Estimated by a model fitted to DFT

ML-estimated HSE06 run on monoclinic ZrO2, Ba at a site normally held by Zr and Cl substituting for O side by side (remark: shallow levels aren't counted) finished: transition level above valence band (+1/-1) = 1.47 eV
estimated HSE06 run on zinc-blende SiGe, Pd atom occupying a Si site next to a Zn atom occupying a Si site, an ordered alloy (remark: shallow levels aren't counted) finished: -1/-2 level, VBM-referenced = 0.65 eV
ML-predicted HSE06 run on cubic Y2O3 (Ia-3), Zr_Y-Fe_i complex (remark: shallow levels aren't counted) finished: (0/-1) level measured from the valence band maximum = 5.22 eV
ML-predicted HSE06 run on silicon, substitutional Zn on the Si sublattice paired with a Cl_i interstitial (remark: shallow levels aren't counted) finished: ε(0/-1) above the valence band maximum = 0.48 eV
ML-estimated HSE06 run on β-Ga2O3, substitutional Mo on the Ga site adjacent to a vacant Ga site (remark: shallow levels aren't counted) finished: +1/0 charge-state transition energy above the VBM = 1.22 eV
ML-predicted HSE06 run on diamond, nearest-neighbour pair of substitutional Cl on the C site and substitutional Mg on the C site (remark: shallow levels aren't counted) finished: transition level above valence band (+1/0) = 2.72 eV
estimated HSE06 run on wurtzite ZnO, Si substituting for Zn next to interstitial Mn (remark: shallow levels aren't counted) finished: ε(+4/+3) above the valence band maximum = 0.97 eV
ML-predicted HSE06 run on orthorhombic Si2N2O, single Al atom replacing Si next to Ti on the Si sublattice (remark: shallow levels aren't counted) finished: transition level above valence band (-1/-2) = 5.25 eV
ML-predicted HSE06 run on monoclinic HfO2, substitutional Nb on the Hf site and an extra Fe atom between lattice sites on neighbouring sites (remark: shallow levels aren't counted) finished: ε(-1/-2) referenced to the valence band edge = 5.55 eV
ML-HSE06 run on α-quartz SiO2, Al_Si-Ca_Si complex (remark: shallow levels aren't counted) finished: energy of the 0/-1 transition above the valence band top = 2.26 eV
ML-estimated HSE06 run on 2H-WS2 (P63/mmc), substitutional Hf on the W site with Li substituting for W as its nearest neighbour (remark: shallow levels aren't counted) finished: transition level above valence band (-2/-3) = 1.2 eV
ML-estimated HSE06 run on β-Si3N4, Li on the Si sublattice paired with one C atom in place of a host N atom at nearest-neighbour distance (remark: shallow levels aren't counted) finished: transition level above valence band (-1/-2) = 2.24 eV